Properties predicted by machine learning for materials that may not exist:

* Fm-3m K2Te(111) on I-42m Cu2ZnGeS4(110): ML-r²SCAN+rVV10 (remark: this method failed a lab check) W_sep 0.43 J/m^2